Within an ML model of the study of a defect (r²SCAN, against HSE06's band edges), interstitial S in Ba2ZrO4 [I4/mmm] (remark: further charges may be stable) is found to have a defect formation enthalpy at mid-gap EF under the growth conditions most favourable to the defect of 3.25 eV.

SrIrNi2 [Cmcm] was studied in ML-r²SCAN+rVV10, where its predicted E_gap equals 0.00 eV.

A dilute Rh solute in omega-Hf was studied in ML-r2SCAN meta-GGA, where its solution energy E_sol (elemental solute reference) equals -0.27 eV.

Rb2MgP2S6 [Pnnm] was studied in ML-r²SCAN+rVV10, where its electron effective mass m* equals 0.94 m_e.